Properties predicted by machine learning (not calculations)

Calculations on ZrVCu4 [F-43m] with ML-r²SCAN yield a compression modulus of 144 GPa.